A fitted model's guesses for possibly hypothetical materials.

We ran ML-r²SCAN+rVV10 on SrBi2Cu2O4Te2 in I4/mmm, No. 139 and found that its interband part of Im ε(ω) at a photon energy of 1.25 eV is 3.69. When Ca3ZrIr2In2Ge in Amm2, No. 38 is calculated with ML-r²SCAN, the elastic constant C66 is 49.2 GPa.